Machine-learning estimates, not calculations

- bixbyite Y₂O₃, diffusion of yttrium-site potassium via yttrium vacancies, charge state -5: ML-predicted r2SCAN meta-GGA migration barrier 2.5 eV
- zircon-type HfSiO₄, argon diffusing interstitially, charge state 0: estimated r2SCAN meta-GGA migration barrier 0.15 eV
- TiN in Fm-3m, Bi migration by the vacancy mechanism, rock-salt, on Ti's site, paired with a vacancy of Ti: ML-predicted r2SCAN meta-GGA migration barrier 4.3 eV
- hexagonal La₂O₃, tantalum diffusing interstitially, charge state +2: ML-estimated HSE06 hybrid DFT migration barrier 1.87 eV
- ZrSiO4 in I41/amd, As migration by the interstitial mechanism, zircon-type, charge -1: estimated r2SCAN meta-GGA migration barrier 0.64 eV
- zinc-blende GaP, calcium diffusing interstitially, charge state +2: ML-estimated r2SCAN meta-GGA migration barrier 1.46 eV
- HfZrO4 in Pc, Ga migration by the interstitial mechanism, ordered ferroelectric, charge -1: ML-r2SCAN meta-GGA migration barrier 1.12 eV
- bixbyite Sc₂O₃, vanadium diffusing interstitially, charge state +2: ML-r2SCAN meta-GGA migration barrier 2.33 eV